Within an ML model of a dielectric-dependent hybrid + spin-orbit coupling, PbTiO3/LaGa0.5Al0.5O3, pseudomorphic on SrSnO3(001) (remark: this method failed a lab check) is found to have a valence band step from LaAl0.5Ga0.5O3 to PbTiO3 of 1.05 eV.
Within an ML model of a dielectric-dependent hybrid + spin-orbit coupling, β-Ga2O3/β-In0.5Al1.5O3, pseudomorphic on β-Al1.25Ga0.75O3(010) (remark: this method failed a lab check) is found to have a valence band step from β-Al1.5In0.5O3 to β-Ga2O3 of 0.20 eV.
PbHfO3/CaGe0.25Hf0.75O3, pseudomorphic on KTaO3(001) was studied in an ML model of a dielectric-dependent hybrid + spin-orbit coupling (remark: this method failed a lab check), where its valence band step from CaHf0.75Ge0.25O3 to PbHfO3 equals 1.09 eV.
KNbO3/PbTi0.25Sn0.75O3, pseudomorphic on NaNb0.75Sb0.25O3(001) was studied in an ML model of a dielectric-dependent hybrid + spin-orbit coupling (remark: this method failed a lab check), where its valence band step from PbSn0.75Ti0.25O3 to KNbO3 equals -0.81 eV.
Within an ML model of a dielectric-dependent hybrid + spin-orbit coupling, β-Ga1.5In0.5O3/β-In0.5Al0.5GaO3, pseudomorphic on β-Ga2O3(010) (remark: this method failed a lab check) is found to have a valence band step from β-Al0.5In0.5GaO3 to β-In0.5Ga1.5O3 of -0.17 eV.
Within an ML model of a dielectric-dependent hybrid + spin-orbit coupling, β-Al1.25Ga0.75O3/β-Al0.5In0.5GaO3 on β-Al0.25Ga1.75O3(010) (remark: this method failed a lab check) is found to have a valence band step from β-Al0.5In0.5GaO3 to β-Al1.25Ga0.75O3 of -0.30 eV.
β-AlGaO3/β-Al0.75In0.25GaO3 on β-Al0.5Ga1.5O3(−201) was studied in an ML model of a dielectric-dependent hybrid + spin-orbit coupling (remark: this method failed a lab check), where its valence band step from β-Al0.75In0.25GaO3 to β-AlGaO3 equals -0.28 eV.
Within an ML model of a dielectric-dependent hybrid + spin-orbit coupling, β-In0.5Al1.5O3/β-Ga1.5Al0.5O3, pseudomorphic on β-Al0.5Ga1.5O3(001) (remark: this method failed a lab check) is found to have a valence band step from β-Al0.5Ga1.5O3 to β-Al1.5In0.5O3 of -0.21 eV.
β-Al0.25In0.25Ga1.5O3/β-Ga1.5In0.5O3, pseudomorphic on β-Al1.25Sc0.5Ga0.25O3(010) was studied in an ML model of a dielectric-dependent hybrid + spin-orbit coupling (remark: this method failed a lab check), where its valence band step from β-In0.5Ga1.5O3 to β-Al0.25In0.25Ga1.5O3 equals -0.05 eV.
YSc0.75Ga0.25O3/AgNbO3, pseudomorphic on PbHf0.5Ti0.5O3(001) was studied in an ML model of a dielectric-dependent hybrid + spin-orbit coupling (remark: this method failed a lab check), where its valence band step from AgNbO3 to YGa0.25Sc0.75O3 equals -0.87 eV.
β-Ga0.75Al1.25O3/β-Ga1.75In0.25O3, pseudomorphic on β-In0.25Ga1.75O3(−201) was studied in an ML model of a dielectric-dependent hybrid + spin-orbit coupling (remark: this method failed a lab check), where its valence band step from β-In0.25Ga1.75O3 to β-Al1.25Ga0.75O3 equals -0.30 eV.
LaGaO3/LaAl0.75In0.25O3 on SrTiO3(001) was studied in an ML model of a dielectric-dependent hybrid + spin-orbit coupling (remark: this method failed a lab check), where its valence band step from LaAl0.75In0.25O3 to LaGaO3 equals 0.01 eV.
CaSnO3/CaSn0.5Hf0.5O3, pseudomorphic on BiAl0.25Sc0.75O3(001) was studied in an ML model of a dielectric-dependent hybrid + spin-orbit coupling (remark: this method failed a lab check), where its valence band step from CaHf0.5Sn0.5O3 to CaSnO3 equals -0.10 eV.
Within an ML model of a dielectric-dependent hybrid + spin-orbit coupling, SrHf0.5Ti0.5O3/K0.5Ag0.5TaO3 on YLuO3(001) (remark: this method failed a lab check) is found to have a valence band step from K0.5Ag0.5TaO3 to SrHf0.5Ti0.5O3 of -0.35 eV.
Within an ML model of a dielectric-dependent hybrid + spin-orbit coupling, PbTi0.75Sn0.25O3/Sr0.5Ca0.5Sn0.25Ti0.75O3, pseudomorphic on PbHf0.5Ge0.5O3(001) (remark: this method failed a lab check) is found to have a valence band step from Sr0.5Ca0.5Sn0.25Ti0.75O3 to PbSn0.25Ti0.75O3 of 1.06 eV.
SrHf0.5Ti0.5O3/Ba0.5Ca0.5TiO3 on PbSn0.5Ti0.5O3(001) was studied in an ML model of a dielectric-dependent hybrid + spin-orbit coupling (remark: this method failed a lab check), where its valence band step from Ba0.5Ca0.5TiO3 to SrHf0.5Ti0.5O3 equals -0.45 eV.
Within an ML model of a dielectric-dependent hybrid + spin-orbit coupling, KSb0.75Ta0.25O3/KTaO3, pseudomorphic on K0.5Ag0.5NbO3(001) (remark: this method failed a lab check) is found to have a valence band step from KTaO3 to KTa0.25Sb0.75O3 of -0.30 eV.
SrHf0.25Zr0.75O3/LaScO3, pseudomorphic on Ba0.5Pb0.5TiO3(001) was studied in an ML model of a dielectric-dependent hybrid + spin-orbit coupling (remark: this method failed a lab check), where its valence band step from LaScO3 to SrZr0.75Hf0.25O3 equals -0.55 eV.
Within an ML model of a dielectric-dependent hybrid + spin-orbit coupling, La0.5Bi0.5AlO3/NaNbO3 on SrTiO3(001) (remark: this method failed a lab check) is found to have a valence band step from NaNbO3 to La0.5Bi0.5AlO3 of 0.27 eV.
Bi0.5Y0.5GaO3/Ba0.5Pb0.5Hf0.25Sn0.75O3, pseudomorphic on SrTiO3(001) was studied in an ML model of a dielectric-dependent hybrid + spin-orbit coupling (remark: this method failed a lab check), where its valence band step from Ba0.5Pb0.5Hf0.25Sn0.75O3 to Y0.5Bi0.5GaO3 equals 0.72 eV.
Within an ML model of a dielectric-dependent hybrid + spin-orbit coupling, BaTi0.75Sn0.25O3/SrSn0.75Hf0.25O3, pseudomorphic on BaTiO3(001) (remark: this method failed a lab check) is found to have a valence band step from SrHf0.25Sn0.75O3 to BaSn0.25Ti0.75O3 of 0.66 eV.
Within an ML model of a dielectric-dependent hybrid + spin-orbit coupling, Ca0.5Sr0.5TiO3/AgTaO3, pseudomorphic on AgTaO3(001) (remark: this method failed a lab check) is found to have a valence band step from AgTaO3 to Sr0.5Ca0.5TiO3 of -0.38 eV.
KNbO3/CaTiO3, pseudomorphic on AgNbO3(001) was studied in an ML model of a dielectric-dependent hybrid + spin-orbit coupling (remark: this method failed a lab check), where its valence band step from CaTiO3 to KNbO3 equals -0.05 eV.
Within an ML model of a dielectric-dependent hybrid + spin-orbit coupling, PbTiO3/Na0.5K0.5NbO3, pseudomorphic on Ba0.5Pb0.5TiO3(001) (remark: this method failed a lab check) is found to have a valence band step from K0.5Na0.5NbO3 to PbTiO3 of 1.00 eV.